Rough figures, taken from calculations and perturbed at random

## monoclinic HfO2, substitutional scandium on the hafnium sublattice next to a V_O vacancy
approximate HSE06 results
thermodynamic charge transition level (-1/-2) from the valence band: 5.59 eV